The following values are all machine-learning estimates of the named functional's results, rather than calculations or measurements. Some random noise has been added.

The ML-r2SCAN work of adhesion (energy per area to part the interface into relaxed surfaces, leaving the impurity where the energy is lower) for W(110) bonded to polar orthorhombic hafnia-type ZrO2(110) with an amount of F equivalent to 0.86 ML in between (remark: not checked against measurements) is 1.0 J/m2.
The ML-r2SCAN interfacial work of separation (both surfaces relaxed, impurity retained by the one that binds it more strongly) for Cr(110) deposited over 3.9 atoms/nm² of P on Ni2Si(100) (Co2Si structure) (remark: not checked against measurements) is about 2.8 J/m2.
With ML-r2SCAN, the work of separation after relaxation for the Ir(111)/GeO2(0001) (quartz structure) interface with 1.3e15 Cr atoms per square centimetre (remark: not checked against measurements) is 1.6 J/m².
ML-r2SCAN puts the relaxed interfacial work of separation for CuAu(101) deposited over an amount of H equivalent to 1/4 ML on SiC(10-10) (4H structure) (remark: not checked against measurements) at 0.93 J/m².
The relaxed work of separation (impurity left on the energetically preferred surface) that ML-r2SCAN+rVV10 assigns to an overlayer of Mo(110) on Sr-ended SrHfO3(010) (orthorhombic perovskite structure) with 12.0 atoms of S per square nanometre at the buried interface (remark: this method failed a lab check: a work of adhesion's change between two substrates) is 0.8 J/m².
The entry for an overlayer of Cr(110) on Ta2C(0001) (anti-CdI2 structure) with 1.2e15 atoms/cm² of Zr at the buried interface (remark: this method has passed no lab check, and failed one on pairs that react) records the ML-r2SCAN+rVV10 film-substrate work of separation (including relaxation, with the impurity remaining on the surface where it is more stable) as 4.2 J/m2.
The value we adopt for the ML-r2SCAN work of separation (relaxed separated slabs minus the joined interface, per unit area, with the impurity on its preferred side) of the Ru(0001)-on-ZrO2(-111) (baddeleyite structure) interface carrying 6.8e14 atoms/cm² of Cl (remark: not checked against measurements) is 0.1 J/m².
As for a layer of W(110) on a substrate of N-ended TaN(11-21) (ε-TaN structure) with 9.3e14 atoms/cm² of Cr sandwiched between them (remark: this method has passed no lab check, and failed one on pairs that react), the impurity-modified work of separation with ML-r2SCAN+rVV10 comes out at about 4.92 J/m².
Density functional theory with ML-r2SCAN puts the interfacial work of separation (both surfaces relaxed, impurity retained by the one that binds it more strongly) for the interface between AgMg(110) and MoB(112) (α-MoB structure) containing B impurities at 2.6e14 cm⁻² (remark: not checked against measurements) at 2.27 J/m².
The predicted relaxed work of separation for Ru(0001) on Sr-ended SrSnO3(010) (orthorhombic perovskite structure) with Mg at 0.20 monolayer coverage between them (remark: not checked against measurements), using ML-r2SCAN, is 1.1 J/m².
